Estimated by a model fitted to DFT

Formula & Symmetry & System & Functional & Remark & Result \\
\hline
wurtzite GaN & P63mc & Hf on Ga's site next to Mo on Ga's site & ML-predicted hybrid DFT (HSE06) & shallow levels aren't counted & (+3/+2) level's depth below the conduction band minimum 2.19 eV \\
3C-SiC & - & Sc$_{Si}$-B$_{Si}$ & estimated hybrid DFT (HSE06) & - & binding energy of the complex for neutral pair from neutral constituents (positive = bound) 1.05 eV \\
alpha-Ge & - & S$_{Ge}$-Ba$_{Ge}$ & ML-estimated hybrid DFT (HSE06) & shallow levels aren't counted & (+1/0) level relative to the valence band maximum 0.18 eV \\
alpha-Al2O3 & R-3c & Mg on Al's site next to P on O's site & estimated hybrid DFT (HSE06) & shallow levels aren't counted & (0/-1) level's depth below the conduction band minimum 4.76 eV \\
monoclinic ordered Hf$_{0.5}$Zr$_{0.5}$O$_2$ & Pc, No. 7 & Si$_{Hf}$-Fe$_{Zr}$, compositionally ordered alloy & ML-hybrid DFT (HSE06) & - & binding energy of the complex for (Fe$_{Zr}$–Si$_{Hf}$)$^{+2}$ from Fe$_{Zr}^{+1}$ + Si$_{Hf}^{+1}$ (positive = bound) 0.2 eV \\
zinc-blende BN & - & migration of the Be interstitial, net charge 0 & ML-predicted DFT (r2SCAN) & - & migration barrier 1.34 eV \\
wurtzite AlN & P6$_3$mc, No. 186 & W$_{Al}$-Li$_{Al}$ & ML-predicted hybrid DFT (HSE06) & - & binding energy of the complex for (Li$_{Al}$–W$_{Al}$)$^{+1}$ from Li$_{Al}^{-1}$ + W$_{Al}^{+2}$ (positive = bound) 2.78 eV \\
orthorhombic HfO$_2$ & Pca2$_1$, No. 29 & Re$_{Hf}$-B$_{Hf}$ & ML-hybrid DFT (HSE06) & shallow levels aren't counted & (-6/-8) level relative to the valence band maximum 6.02 eV \\
c-Si & - & Cl$_{i}$-Be$_{Si}$ & ML-estimated hybrid DFT (HSE06) & - & binding energy of the complex for neutral pair from neutral constituents (positive = bound) 2.62 eV \\
diamond-cubic C & - & diffusion of C-site Br via C vacancies, singly positive & ML-estimated hybrid DFT (HSE06) & - & migration barrier 9.13 eV \\
2H-MoS$_2$ & - & Fe$_{i}$-C$_{S}$ & ML-estimated hybrid DFT (HSE06) & - & binding energy of the complex for (C$_{S}$–Fe$_{i}$)$^{0}$ from C$_{S}^{-1}$ + Fe$_{i}^{+1}$ (positive = bound) 1.92 eV \\
C54 TiSi$_2$ & - & diffusion of Si-site Ba via Si vacancies & estimated DFT (r2SCAN) & - & migration barrier 1.89 eV \\
beta-Ga$_2$O$_3$ & C2/m, No. 12 & Sn$_{Ga}$-Ga$_{O}$ & estimated hybrid DFT (HSE06) & - & binding energy of the complex for (Ga$_{O}$–Sn$_{Ga}$)$^{+6}$ from Ga$_{O}^{+5}$ + Sn$_{Ga}^{+1}$ (positive = bound) -1.71 eV \\
zinc-blende BAs & - & diffusion of B-site Zr via B vacancies, singly negative & ML-estimated DFT (r2SCAN) & - & migration barrier 3.75 eV \\
wurtzite ZnO & - & V$_{Zn}$-Be$_{Zn}$ & estimated hybrid DFT (HSE06) & - & binding energy of the complex for neutral pair from neutral constituents (positive = bound) 0.49 eV \\
zinc-blende GaAs & F-43m & La on Ga's site next to interstitial Fe & estimated hybrid DFT (HSE06) & - & binding energy of the complex for (La$_{Ga}$–Fe$_{i}$)$^{+1}$ from La$_{Ga}^{0}$ + Fe$_{i}^{+1}$ (positive = bound) 0.17 eV \\
monoclinic InGaZnO$_4$ & P2/m, No. 10 & Ta$_{Zn}$-Al$_{In}$, compositionally ordered alloy & ML-estimated hybrid DFT (HSE06) & shallow levels aren't counted & (+3/+2) level relative to the valence band maximum 2.43 eV \\
ceria (cerium dioxide) & Fm-3m & germanium-for-cerium substitution next to the nitrogen interstitial & ML-hybrid DFT (HSE06) & - & binding energy of the complex for (Ge$_{Ce}$–N$_{i}$)$^{+3}$ from Ge$_{Ce}^{0}$ + N$_{i}^{+3}$ (positive = bound) 1.56 eV \\
zinc-blende ZnS & F-43m & Cu on Zn's site next to interstitial O & ML-hybrid DFT (HSE06) & shallow levels aren't counted & (+1/0) level relative to the valence band maximum 0.32 eV \\
bixbyite In$_2$O$_3$ & - & diffusion of In-site Mn via In vacancies, triply negative & surrogate hybrid DFT (HSE06) & - & migration barrier 1.99 eV \\
GeO2 & P42/mnm & vanadium migration by the interstitial mechanism, rutile, charge +2 & ML-estimated hybrid DFT (HSE06) & - & migration barrier 1.46 eV \\
rutile TiO$_2$ & - & migration of the vanadium interstitial, doubly positive & ML-estimated DFT (r2SCAN) & - & migration barrier 1.54 eV \\
α-quartz SiO$_2$ & P3$_2$21, No. 154 & Cr$_{i}$-Mg$_{Si}$ & ML-estimated hybrid DFT (HSE06) & - & binding energy of the complex for (Mg$_{Si}$–Cr$_{i}$)$^{-1}$ from Mg$_{Si}^{-2}$ + Cr$_{i}^{+1}$ (positive = bound) 3.06 eV \\
zinc-blende GaSb & F-43m, No. 216 & Co$_{i}$-F$_{Sb}$ & ML-hybrid DFT (HSE06) & - & binding energy of the complex for neutral pair from neutral constituents (positive = bound) 0.91 eV \\